According to ML-hybrid DFT (HSE06), BaCa2TePHF4 in R-3m has a predicted band gap of 1.92 eV.

At the ML-hybrid DFT (HSE06) level, RbLiGa2Se4 in P31 shows a predicted band gap of 2.86 eV.